Output of a DFT surrogate for real and hypothetical materials (not simulated directly).

ML-r2SCAN run on Ca2MgZr6Sn3 (P4/mmm) finished: plasma energy = 2.69 eV
ML-r²SCAN+rVV10 run on hexagonal PtSn(10-10) covered by trigonal PtSe2(0001) (remark: this method failed a lab check) finished: separation work = 0.65 J/m^2
ML-HSE06 + SOC run on In0.1875Ga0.8125As0.9375Sb0.0625/GaAs heterojunction on Al0.9375Ga0.0625As(001) (remark: this method failed a lab check) finished: conduction-band offset (second layer minus the first layer) = 0.20 eV
ML-r2SCAN run on monoclinic Ca2C2Se (C2/c) finished: K_0 = 52 GPa